Surrogate-model predictions

1. ZrSiO4, I on interstitial sites in the +1 charge state, zircon-type: estimated r2SCAN migration barrier 0.28 eV
2. wurtzite AlN (P63mc), Be-on-Al substitution next to I substituting for N: ML-predicted HSE06 binding energy of the +1 complex 2.41 eV
3. InGaZnO4 (P2/m), Hf occupying one In site in the first coordination shell of the Be-on-In substitution, an ordered alloy: estimated HSE06 E_B (neutral) 2.69 eV
4. θ-Al2O3, S-on-O substitution immediately neighbouring one Cu atom in an interstitial position: ML-predicted HSE06 pair binding energy for a Fermi level at mid-gap 0.51 eV
5. hexagonal La2O3, substitutional Ge on the La sublattice beside substitutional As on the La sublattice: ML-HSE06 (remark: shallow levels aren't counted) ε(-5/-7) referenced to the valence band edge 4.97 eV
6. monoclinic ZrO2, Ca on Zr's site next to S on O's site: ML-HSE06 energy lowering upon pairing, Ca_Zr(-2) + S_O(0) → Ca_Zr–S_O(-2) 0.33 eV
7. β-Si3N4, Re substituting for Si adjacent to O substituting for N: ML-estimated HSE06 (remark: shallow levels aren't counted) position of the -1/-2 level above the VBM 4.4 eV
8. 2H-WSe2, nearest-neighbor pair of a W interstitial and substitutional Mo on the W sublattice: ML-HSE06 (remark: shallow levels aren't counted) transition level above valence band (+1/0) 1.15 eV
9. GaP (F-43m), Ge migration by the interstitial mechanism, zinc-blende, charge 0: estimated r2SCAN migration barrier 0.78 eV
10. GeO2 (P42/mnm), interstitial As diffusion, rutile, charge +1: ML-r2SCAN long-range migration barrier 0.93 eV
11. TaN (P-6m2), Li migration by the vacancy mechanism, WC-type, on N's site, paired with a vacancy of N: ML-estimated r2SCAN hopping barrier for long-range diffusion 3.98 eV
12. rutile SnO2 (P42/mnm), nearest-neighbor pair of Zn replacing a Sn atom and a Ti_Sn substitution: surrogate HSE06 binding energy of the complex formed via Ti_Sn(0) + Zn_Sn(+1) → Ti_Sn–Zn_Sn(+1) 0.7 eV
13. zinc-blende SiGe (F-43m), Sc on Si's site next to interstitial vanadium (V, which isn't a vacancy), an ordered alloy: estimated HSE06 binding energy (positive if they attract) (Sc_Si(-1) + vanadium_i(+1) → Sc_Si–vanadium_i(0)) 0.69 eV
14. diamond cubic Si (Fd3̄m), vanadium interstitial defect next to a substitutional Ag atom: estimated HSE06 binding energy of the complex (Ag_{Si} (q = 0) + vanadiumᵢ (q = +2) -> (Ag_{Si}-vanadiumᵢ) (q = +2), positive = bound) 1.06 eV
15. cubic BAs (F-43m), nearest-neighbour pair of the O_i defect and one Fe atom in place of a host B atom: ML-HSE06 (remark: shallow levels aren't counted) transition level below conduction band (+1/-1) 1.08 eV
16. polar orthorhombic HfO2 (Pca21), rhenium atom occupying a hafnium site next to a missing hafnium atom: surrogate HSE06 binding energy at E_F = the conduction band's bottom -2.01 eV